Output of a DFT surrogate for real and hypothetical materials.

Calculations on K (110)/MoC (10$\bar{1}$1) with ML-r²SCAN+rVV10 (remark: this method failed a lab check) yield an interfacial work of separation of 0.93 J m⁻².

With ML-r²SCAN+rVV10, we obtain for Cu (001)/BaO (110) (remark: this method failed a lab check) an interfacial work of separation of 1.14 J m⁻².

Calculations on Al$_3$Sc (111)/Sr-terminated SrZrO$_3$ (101) with ML-r²SCAN+rVV10 (remark: this method failed a lab check) yield an interfacial work of separation of 1.12 J m⁻².

With ML-r²SCAN+rVV10, we obtain for Pt (001)/YSi (111) (remark: this method failed a lab check) an interfacial work of separation of 4.52 J m⁻².

Calculations on Ni (111)/Si-terminated Ti$_3$SiC$_2$ (0001) with ML-r²SCAN+rVV10 (remark: this method failed a lab check) yield an interfacial work of separation of 4.45 J m⁻².

With ML-r²SCAN+rVV10, we obtain for In (101)/Mg-terminated KMgF$_3$ (001) (remark: this method failed a lab check) an interfacial work of separation of 0.33 J m⁻².

Calculations on Pt (001)/NiSi$_2$ (110) with ML-r²SCAN+rVV10 (remark: this method failed a lab check) yield an interfacial work of separation of 4.61 J m⁻².

With ML-r²SCAN+rVV10, we obtain for Rh (111)/LiAlO$_2$ (100) (remark: this method failed a lab check) an interfacial work of separation of 0.72 J m⁻².

With ML-r²SCAN+rVV10, we obtain for AgMg (110)/tetragonal zirconia-structured ZrO$_2$ (001) (remark: this method failed a lab check) an interfacial work of separation of 1.14 J m⁻².

With ML-r²SCAN+rVV10, we obtain for Os (0001)/B-terminated HfB$_2$ (0001) (remark: this method failed a lab check) an interfacial work of separation of 5.27 J m⁻².

With ML-r²SCAN+rVV10, we obtain for Sn (100)/Zr-terminated Zr$_2$SnC (0001) (remark: this method failed a lab check) an interfacial work of separation of 3.21 J m⁻².

Calculations on Nb (110)/TaC (110) with ML-r²SCAN+rVV10 (remark: this method failed a lab check) yield an interfacial work of separation of 5.13 J m⁻².